Machine-learning estimates, not calculations

* α-Al2O3, C_O-F_i pair: surrogate HSE06 complex binding energy with E_F at mid-gap 0.93 eV